Machine-learning estimates, not calculations

surrogate r²SCAN run on Si (Fd-3m), Bi migration by the interstitial mechanism, diamond-cubic, charge -1 finished: migration barrier = 1.23 eV
ML-estimated HSE run on monoclinic hafnium dioxide, migration of the Si_O–v_O pair, -2 charge state finished: migration barrier = 3.48 eV
ML-estimated r²SCAN run on θ-aluminium oxide, migration of the sulfur interstitial, +2 charge state finished: migration barrier = 0.84 eV
estimated HSE run on zinc-blende gallium antimonide, migration of the nickel interstitial, +2 charge state finished: migration barrier = 0.59 eV